None of the values below was calculated or measured; each is a machine-learned estimate of what the named method would yield. Some random noise has been added.

Within ML-HSE06, the pair binding energy (neutral charge states, negative if unbound) for a defect pair in silicon with the W_i defect next to Sc occupying one Si site comes to about 2.1 eV.
In the ML-HSE06 description of an extra Cu atom between lattice sites in the first coordination shell of Ru occupying one Ge site in germanium (remark: all defects neutral), the defect-defect binding energy is 1.5 eV.
What does ML-HSE06 give for the pair dissociation energy (energy needed to split the neutral pair into isolated neutral defects) of S at an interstitial site as a nearest neighbour of the B_i defect in Ge (Fd-3m)? 1.5 eV.
ML-HSE06 puts the neutral-state binding energy for a single F atom replacing Ge and an extra S atom between lattice sites in adjacent positions in the SiGe, ordered as zinc blende (the real alloy is random) lattice at 3.7 eV.
With ML-HSE06, the trapping energy (energy released when the neutral cluster binds one more neutral interstitial) for an extra Cu atom between lattice sites attached to a monovacancy with one Te substituted in its first shell in germanium is 3.06 eV.
According to ML-HSE06, the binding energy (energy released when two neutral defects form a neutral pair) for O at an interstitial site adjacent to Pd substituting for Si in silicon equals 0.4 eV.
Density functional theory with ML-HSE06 puts the defect-pair binding energy for the nearest-neighbour pair of substitutional N and one Hf atom in place of a host Ge atom in Ge (Fd-3m) (remark: all defects neutral) at 2.9 eV.
Next is a complex of the Mn_i defect and interstitial Ru at nearest-neighbour separation in SiGe (F-43m), where ML-HSE06 puts the pairing energy (isolated neutral defects minus neutral pair, positive if bound) at about 1.3 eV.
ML-HSE06 overall binding energy for a vacancy with three Sb and one Sn on neighbouring lattice sites in Si (remark: all defects neutral): 5.1 eV.
If you need the binding energy (drop in energy from two distant neutral defects to one neutral pair) for Sb on the Ge sublattice paired with substitutional Si at nearest-neighbour distance in Ge, ML-HSE06 gives 0.56 eV.
Based on ML-HSE06, the defect-defect binding energy for a complex of an interstitial Ni atom and the Mg_Si substitutional defect at nearest-neighbour separation in Si (Fd-3m) (remark: all defects neutral) is estimated at about 1.56 eV.
